Task: estimate the ML-r2SCAN meta-GGA result for the (100) VAg$_2$CsS$_4$ surface (I-42m, #121).
Answer: surface energy 0.18 J m-2

Q: What does ML-r2SCAN meta-GGA give for a neutral vacancy on the Mn sublattice (VMn) in Al$_3$Ga$_2$Mn (P-3m1, #164) (Mn-rich conditions)?
A: The defect formation enthalpy ΔH$_f$ is 1.03 eV.

Task: estimate the ML-r2SCAN meta-GGA result for a-Se$_{42}$Sb$_{28}$Ge$_{19}$Ag$_{11}$ (remark: a learned potential made the glass).
Answer: DC dielectric constant 26.0

Task: estimate the ML-DFT (PBEsol) result for Ta$_2$CsS$_4$ (P2$_1$/m, #11).
Answer: modulus of rigidity 25.6 GPa

Task: estimate the ML-r2SCAN meta-GGA result for ReSi/amorphous Al$_2$O$_3$ (remark: a learned potential made the glass; this method failed a lab check).
Answer: gate electrode EWF 4.12 eV

Q: What does ML-r2SCAN meta-GGA give for Ca$_{16}$Li$_5$SiSbO$_{23}$ (I4/mmm, #139)?
A: The isotopically pure average lattice thermal conductivity at 300 K (r2SCAN, BTE) is 4.7 W/(m K).

Task: estimate the ML-r2SCAN with hybrid band edges result for InAs with an amorphous Ga$_{0.8}$Hf$_{0.2}$O$_{1.6}$ overlayer (remark: a learned potential made the glass; this method failed a lab check).
Answer: conduction-band offset (Ga$_{0.8}$Hf$_{0.2}$O$_{1.6}$ minus InAs) 1.78 eV

Q: What does ML-r2SCAN meta-GGA give for LaRh$_3$ on top of H-terminated diamond (110)?
A: The interface energy is 0.19 J m-2.

Q: What does ML-r2SCAN, quasi-harmonic to first order give for BeLaB$_3$O$_7$ (Pc, #7)?
A: The r²SCAN orientation-averaged coefficient of linear thermal expansion at 300 K is 6.1 ppm/K.

Task: estimate the ML-r2SCAN+rVV10 with HSE06 band edges result for the K$_2$Se$_3$ (010)/AlP (110) interface.
Answer: valence-band offset (K$_2$Se$_3$ minus AlP) 0.13 eV

Q: What does ML-HSE06 hybrid DFT give for C$_{10}$H$_9$N$_3$OSe (P-1, #2)?
A: The estimated energy gap is 3.08 eV.

Q: What does ML-r2SCAN meta-GGA give for Pd$_4$CuCrAlSc (P4/nmm, #129)?
A: The bulk resistivity at room temperature is 27.9 uOhm cm.

Task: estimate the ML-r2SCAN meta-GGA result for the (210) VSr$_2$AsO$_6$ surface (Pna2$_1$, #33).
Answer: surface energy 0.52 J m-2

Q: What does ML-r2SCAN meta-GGA give for Hf$_3$Os/amorphous Al$_2$O$_3$ (remark: a learned potential made the glass)?
A: The unrelaxed work of adhesion is 3.50 J m-2.

Task: estimate the ML-HSE06 hybrid DFT result for the (010) Si$_4$ON$_5$H surface (Cm, #8) (from the bulk band edges).
Answer: valence band maximum below the vacuum level 7.50 eV

Q: What does ML-r2SCAN+U+rVV10 give for the (10-1) MnNaKBr$_4$ surface (P2$_1$/m, #11)?
A: The surface energy is 0.21 J m-2.

Q: What does ML-r2SCAN meta-GGA give for a-Al$_{0.52}$Ca$_{0.48}$O$_{0.74}$N$_{0.35}$ (remark: a learned potential made the glass)?
A: The formation energy is -2.48 eV atom⁻¹.

Task: estimate the ML-HSE06 hybrid DFT result for the (331) ordered In$_{0.75}$Ga$_{0.25}$P surface (P-43m, #215) (from the bulk band edges).
Answer: valence band maximum below the vacuum level 5.39 eV

Task: estimate the ML-r2SCAN meta-GGA result for ThO$_2$ (Pmn2$_1$, #31).
Answer: formation energy from the elements -3.92 eV atom⁻¹

Task: estimate the ML-r2SCAN meta-GGA result for amorphous Ta$_2$O$_5$/Na$_2$O-doped SiO$_2$ (10.7 mol% Ta$_2$O$_5$ and 2.3 mol% Na$_2$O) (remark: a learned potential made the glass).
Answer: DC dielectric constant 5.61

Task: estimate the ML-r2SCAN meta-GGA result for Ga$_4$Nb$_3$Zn$_2$ (P2$_1$/c, #14).
Answer: formation energy from the elements -0.32 eV atom⁻¹

Task: estimate the ML-r2SCAN meta-GGA result for PbTh$_2$C (P6$_3$/mmc, #194).
Answer: bulk modulus B 86 GPa

Q: What does ML-r2SCAN meta-GGA give for (Te,Yb)O$_x$-inserted amorphous SiO$_2$/HfO$_2$ (inserted cations: 75% Te, 25% Yb) (remark: a learned potential made the glass; this method failed a lab check; the HfO2 is largely crystalline)?
A: The ΔV$_T$ is -0.680 V.

Task: estimate the ML-r2SCAN+rVV10 result for GaSb (111)A/tetragonal HfO$_2$ (100) (remark: this method failed a lab check).
Answer: work of separation W$_{sep}$ 0.92 J m-2